Properties predicted by machine learning for materials that may not exist (not first-principles results):

La6N3S4Br (space group Pnma, #62), S_N; ML-HSE06 (remark: further charges may be stable); (0/1-) defect level above the top of the valence band 2.5 eV
Cu₂TmAlTe₄ (space group I-4, No. 82), Ge substitutional on Tm; ML-r2SCAN+rVV10 with HSE06 band edges (remark: further charges may be stable; 4f levels left out); (0/1-) defect level above the top of the valence band 0.7 eV